Calculated results with some random noise added

Calculations on Cl on the O site neighboring Cu on the Zn site in ZnO with approximate HSE yield an E_b (Cl_{O}^{+1} + Cu_{Zn}^{0} → (Cl_{O}-Cu_{Zn})^{+1}, positive means attraction) of 0.61 eV. Calculations on O on As's site next to O on As's site in zinc-blende AlAs in F-43m with approximate HSE (remark: the host may rearrange around O_As–O_As(0)) yield an E_b (O_{As}^{0} + O_{As}^{0} → (O_{As}-O_{As})^{0}, positive means attraction) of 1.32 eV.